# Neural-network predictions for known or invented materials (not calculations)

Ca15La4Ga3Ni6Pt6 (space group I4/mcm) was studied in ML-r2SCAN, where its absorption of a small sphere in water (700 to 1350 nm) equals 6.1 μm²/μm³.